Rough figures, taken from calculations and perturbed at random.

With exchange and correlation described by approximate hybrid DFT (HSE06), the interface segregation energy with respect to a bulk-like site in In0.25Ga0.75As for Sc in place of Ga or In at the interface of In0.25Ga0.75As on GaAs(001) (1.56×10¹⁴ per cm²) is 0.05 eV.
Here the interface segregation energy with respect to a bulk-like site in In0.5Al0.5As for the N-on-As substitutional defect at the interface of In0.5Al0.5As on (001)-oriented In0.5Ga0.5As (impurity sheet density 1.44×10¹⁴ cm⁻²) is given by approximate DFT (r2SCAN) as about -0.03 eV.
For the interface segregation energy with respect to a bulk-like site in GaN for Sn in place of Ga or In at the interface of In0.25Ga0.75N on GaN(0001) (2.85×10¹⁴ per cm²), the approximate hybrid DFT (HSE06) value is about -0.33 eV.
For the E(impurity at interface) − E(impurity in bulk Si) for O_i at the Si0.75Ge0.25/Si(001) heterointerface (impurity sheet density 1.69×10¹⁴ cm⁻²) (remark: the alloy is an ordered stand-in; a nearly equal site gives another shift), the approximate hybrid DFT (HSE06) value is 0.03 eV.
As for substitutional Bi on Ge or Si sites at the Si0.75Ge0.25/Si(110) interface (impurity sheet density 1.19×10¹⁴ cm⁻²) (remark: the alloy is an ordered stand-in), the interface segregation energy with respect to a bulk-like site in Si0.75Ge0.25 with approximate hybrid DFT (HSE06) comes out at about -0.06 eV.
When germanium substituted for aluminum or gallium at the interface between Al0.5Ga0.5As and the GaAs(001) substrate (impurity sheet density 1.56×10¹⁴ cm⁻²) is treated with approximate DFT (r2SCAN), the interface segregation energy with respect to a bulk-like site in Al0.5Ga0.5As is about 0.0 eV.
Next is In in place of Ge or Si at the interface of Si on Si0.75Ge0.25(001) (1.66×10¹⁴ per cm²) (remark: the alloy is an ordered stand-in), where approximate DFT (r2SCAN) puts the E(impurity at interface) − E(impurity in bulk Si) at about -0.2 eV.
Estimated interface segregation energy with respect to a bulk-like site in In0.25Ga0.75As for silicon substituted for gallium or indium at the interface between In0.25Ga0.75As and the GaAs(001) substrate (impurity sheet density 0.78×10¹⁴ cm⁻²) (approximate DFT (r2SCAN)): about 0.03 eV.
Checked the approximate DFT (r2SCAN) E(impurity at interface) − E(impurity in bulk Si) for H_i at the GaP/Si(001) heterointerface (impurity sheet density 1.69×10¹⁴ cm⁻²) and got about -0.03 eV.
The approximate DFT (r2SCAN) value of the interface segregation energy with respect to a bulk-like site in Si0.75Ge0.25 for Zn_Ge or Zn_Si at the interface between Si and the Si0.75Ge0.25(001) substrate (impurity sheet density 1.66×10¹⁴ cm⁻²) (remark: the alloy is an ordered stand-in) is about 0.0 eV.
With exchange and correlation described by approximate hybrid DFT (HSE06), the interface segregation energy with respect to a bulk-like site in In0.5Al0.5P for the As-on-P substitutional defect at the interface of In0.5Al0.5P on (001)-oriented In0.5Ga0.5P (impurity sheet density 1.55×10¹⁴ cm⁻²) is -0.04 eV.
Our approximate hybrid DFT (HSE06) estimate of the E(impurity at interface) − E(impurity in bulk Ge) for Tl substituting for Ge or Si at the Ge/Si(111) heterointerface (impurity sheet density 1.95×10¹⁴ cm⁻²) is 0.03 eV.
